Estimated by a model fitted to DFT

- gallium(III) nitride, Ga interstitial neighboring an interstitial vanadium atom: ML-DFT-HSE06 binding energy (Ga_i^+1 + vanadium_i^0 -> (Ga_i–vanadium_i)^+1, positive if bound) 1.53 eV
- h-boron nitride (P6_3/mmc), P–N complex (P_B–N_i): ML-DFT-HSE06 binding energy (neutral defects, positive if bound) 4.47 eV
- hafnium zirconate (Pc), Re–vacancy complex (Re_Hf–V_Zr), an ordered alloy: ML-DFT-HSE06 binding energy (neutral defects, positive if bound) 5.34 eV
- A-lanthanum(III) oxide, Si–H complex (Si_La–H_i): surrogate DFT-HSE06 binding energy (neutral defects, positive if bound) 4.11 eV
- polar orthorhombic hafnium dioxide (Pca2_1), As–W complex (As_Hf–W_Hf): estimated DFT-HSE06 binding energy (As_Hf^-3 + W_Hf^-4 -> (As_Hf–W_Hf)^-7, positive if bound) -0.68 eV
- α-aluminium oxide, C–Cr complex (C_Al–Cr_i): surrogate DFT-HSE06 binding energy (C_Al^+1 + Cr_i^+2 -> (C_Al–Cr_i)^+3, positive if bound) 1 eV
- 4H-SiC (P63mc), B on C's site next to Ni on Si's site: surrogate DFT-HSE06 binding energy (B_C^-1 + Ni_Si^-1 -> (B_C–Ni_Si)^-2, positive if bound) -0.35 eV
- β-Ga2O3 (C2/m), Nb on Ga's site next to interstitial Ni: ML-predicted DFT-HSE06 binding energy (Nb_Ga^0 + Ni_i^0 -> (Nb_Ga–Ni_i)^0, positive if bound) 0.34 eV
- germanium, P–Na complex (P_Ge–Na_i): estimated DFT-HSE06 binding energy (p-type limit, E_F = E_v, positive if bound) -0.36 eV
- gallium(III) arsenide, Cl–H complex (Cl_As–H_i): estimated DFT-HSE06 binding energy (p-type limit, E_F = E_v, positive if bound) -0.22 eV
- elemental silicon, In–N complex (In_Si–N_i): ML-estimated DFT-HSE06 binding energy (neutral defects, positive if bound) 1.45 eV
- carbon (Fd-3m), Cr–Sn complex (Cr_C–Sn_C): ML-estimated DFT-HSE06 binding energy (Cr_C^-1 + Sn_C^0 -> (Cr_C–Sn_C)^-1, positive if bound) 0.46 eV
- wurtzite beryllia (P6_3mc), Ca–H complex (Ca_Be–H_i): surrogate DFT-HSE06 binding energy (Ca_Be^0 + H_i^+1 -> (Ca_Be–H_i)^+1, positive if bound) 0.52 eV
- magnesia, Ba–K complex (Ba_Mg–K_i): ML-DFT-HSE06 binding energy (neutral defects, positive if bound) 0.08 eV
- wurtzite AlN (P63mc), Ga on Al's site next to interstitial H: ML-DFT-HSE06 binding energy (neutral defects, positive if bound) -0.02 eV
- quartz (silicon dioxide) (P3_221), Br–Be complex (Br_O–Be_i): estimated DFT-HSE06 binding energy (neutral defects, positive if bound) 1.08 eV